(0 1 0)-oriented Nd<sub>2</sub>ZnO<sub>4</sub> surface (Cmce), from the bulk band edges
functional: ML-r2SCAN
remark: 4f levels left out
VBM depth below vacuum: 4.26 eV